Properties predicted by machine learning for materials that may not exist (not simulated directly)

Ca2Ga3AgAl4 (space group P-4m2); ML-r²SCAN; plasma frequency 4.19 eV
Ti4CoGa3 (space group P4/mmm); ML-r²SCAN; plasma frequency 3.15 eV
Zr10V9Fe5Co6Au4 (space group P3m1); ML-r²SCAN; plasma frequency 1.60 eV
Cu3SiP6Pt26Pb (space group Pmc2_1); ML-r²SCAN; plasma frequency 2.64 eV